Compound & Symmetry & Method & Estimated band gap with SOC [eV] \\
\hline
Rb$_{3}$Gd$_{3}$Zn$_{7}$Se$_{12}$S & Cmcm & ML-r²SCAN+rVV10 & 2.15 \\